# Neural-network predictions (not simulated directly)

Na3Li3MnCl8 (Cm) by ML-r2SCAN+U+rVV10 => hole eff. mass 5.5 mₑ
C4H5O4NSe (P21212) by ML-r2SCAN+rVV10 => hole eff. mass 4.7 mₑ
LaRhF6 (Fm-3m) by ML-r2SCAN => hole eff. mass 11.1 mₑ
Be4SnGe3As8 (Cmmm) by ML-HSE06 with spin-orbit coupling where it matters, averaged at 300 K, over all directions => average effective mass of holes with the HSE06 hybrid functional 0.303 mₑ
BaB4SbO4 (P212121) by ML-r2SCAN => hole eff. mass 0.85 mₑ
CeY2UO8 (Pmmm) by ML-r2SCAN => hole eff. mass 1.60 mₑ
SrHfSnS5 (P21/m) by ML-r2SCAN+rVV10 => hole eff. mass 1.03 mₑ
Ba2TeSe (R-3m) by ML-r2SCAN+rVV10 => hole eff. mass 0.79 mₑ
YLu2Ag3O6 (C2/m) by ML-r2SCAN+U => hole eff. mass 1.84 mₑ
Sb3Mo7OsRh3S28 (Amm2) by ML-r2SCAN+rVV10 => hole eff. mass 1.69 mₑ
Rb2Li2HfAgBr5Cl4 (P-1) by ML-r2SCAN+rVV10 => hole eff. mass 2.70 mₑ
BaSnF6 (Fm-3m) by ML-r2SCAN => hole eff. mass 9.6 mₑ